Estimates, from a fitted model

# ML-estimated Young's modulus E [GPa]; ML-estimated thermal conductivity k [W/(cm K)]; ML-estimated formation energy [eV/at.]; ML-estimated polycrystalline bulk modulus [GPa]; ML-estimated volume per atom [Å³]
Zr0.63Ti1.37O4 | 226, 0.0344, -3.4, 170, 10.90
Fe2Ir2O7 (C2/m) | 216, 0.215, -1.2, 240, 10.49
Xe0.92Be0.08 | 6.5, 0.0169, -0.44, 5.4, 52.5
Be0.2Ba0.8O | 92, 0.0129, -2.9, 80, 18.13
Ni4Sb9Sn3 | 105, 0.192, -0.22, 80, 22.7
Sc3PtC4 | 270, 0.123, -0.67, 190, 11.75
GaO(CNb)4 | 299, 0.140, -0.8, 230, 11.66
WSe1.78Te0.22 | 89, 0.150, -0.56, 53, 20.9